Rough figures, taken from calculations and perturbed at random.

Result for HfS2(0001) [P-3m1] on top of Lu2Si2O7(010) [C2/m], approximate r2SCAN+rVV10 level, work of separation: 0.63 J/m2.
Next is Ru migration by the interstitial mechanism in YOF (R-3m, rhombohedral, charge +1, unpaired electrons: 1) (remark: The lowest form's or the saddle's largest moves, in the smaller cell and then in HSE06, add up to over 0.8 Å, so HSE06's value is less sure), where approximate r²SCAN puts the 3D migration energy Em (upper bound) at about 3.88 eV.
With the approximate r²SCAN functional, the interfacial segregation energy (Ge bulk reference) for GaAs on Ge(110) with Si incorporated on Ge sites at the interface (0.73 x 10^14 cm^-2) works out to about -0.17 eV.
For S on C's site next to interstitial H in 4H-SiC (P63mc), the approximate r²SCAN pairing energy for (S(C)-H(i))^+ from S(C)^2+ + H(i)^- (positive = bound) is 1.8 eV.
According to approximate r²SCAN, the metastable triple acceptor level (2−/3−) above Ev for a Zr(Hf)-F(O) pair in HfO2 (No. 29) (remark: some electrons of F_O–Zr_Hf(-3) may be the host's own) equals 5.0 eV.
Property: acceptor level (0/−) above Ev; system: a vacancy of N next to a vacancy of Si in Si2N2O (Cmc21) (remark: v_N–v_Si(-1) can rearrange into a lower defect; v_N–v_Si can rearrange into a lower defect); approximate PBE0 value: about 2.5 eV.
The table lists the approximate r²SCAN interfacial segregation energy relative to bulk GaAs for a substitutional In impurity (Al or Ga site) at the AlAs/GaAs(001) interface (1.56 x 10^14 cm^-2) as -0.1 eV.
Q: What is the approximate HSE migration barrier in all three dimensions for interstitial lithium (Li(i)) diffusion in zinc-blende GaAs (1+ charge state)? A: 0.23 eV.
[approximate r²SCAN] The 2D migration barrier in the (0 0 1) plane for interstitial beryllium (Be(i)) diffusion in wurtzite GaN (2+ charge state) is 0.53 eV.
Approximate HSE pairing energy for Fermi energy at the valence band edge (positive = bound) for a H(i)-O(C) pair in zinc-blende SiC: -0.68 eV.
